Approximate values: calculated results with some random noise added.

In this work, the trap depth E_c − E_t (2+/+) for the S_Ge-Sn_Ge associate in diamond-cubic Ge (No. 227) at the approximate HSE06 level is about 0.29 eV.
Within the approximate HSE06 approximation, the trap level E_t − E_v (-/2-) for a vacancy of La next to a vacancy of O in rhombohedral LaAlO3 (R-3c) takes the value about 4.03 eV.
The work of separation W_sep without relaxation for the W3Hf/a-HfO2 interface (remark: a learned potential made the glass), according to approximate r2SCAN, is 3.6 J/m2.
Using approximate HSE06, we find that the E(impurity at interface) − E(impurity in bulk Si) for B substituting for Ge or Si at the Si0.5Ge0.5/Si(001) heterointerface (incorporated dose: 1.69x10^14 at/cm2) (remark: the alloy is an ordered stand-in) is -0.17 eV.
At the approximate HSE06 level, the metastable trap depth E_c − E_t (4-/5-) for Ta on Hf's site next to interstitial H in HfZrO4 (Pc, an ordered alloy) (remark: some electrons of Ta_Hf–H_i(-5) may be the host's own; Ta_Hf–H_i(-5) may not be converged) is 0.7 eV.
Within approximate r2SCAN with HSE06 band edges, the p-type Schottky barrier height for the largely disordered Al3Ni/a-HfO2 interface, with 2 interfacial O atoms per nm² (remark: a learned potential made the glass; doubtful) comes to about 4.13 eV.
Estimated n-type Schottky barrier height for TaON(11-1) contacted by Nb(100) (remark: this method failed a lab check: a barrier's change between two metals on one substrate) (approximate r2SCAN+rVV10 with HSE06 band edges): 0.46 eV.
If you need the segregation energy ΔE_seg vs. bulk for a substitutional gallium impurity at the a-Ti0.50(Si,Ge)0.50-on-Si0.5Ge0.5 contact (sample 1, atomic plane 4, Si site 1, first shell of 2 Ge and 2 Si), approximate r2SCAN (VASP, relaxed, k points: 4) gives about -0.45 eV.
The approximate r2SCAN result for the relative energy of the most stable configuration found at 4.36 Å separation (q = 0, closest pair set to zero) of a Ga-on-Si substitution complexed with a vanadium-on-Si substitution in 4H-CSi (No. 186) is about 0.50 eV.
The band offset VBM(LaScO3) − VBM(LaIn0.5Lu0.5O3) that approximate dielectric-dependent hybrid + spin-orbit coupling assigns to LaScO3/LaIn0.5Lu0.5O3 on LaIn0.5Lu0.5O3(001) is -0.32 eV.
For a system consisting of the Va_O-Va_O associate in zircon (O4SiZr), the approximate HSE06 pairing energy (neutral pair from neutral constituents, energy cost of separating the pair) is about 0.10 eV.
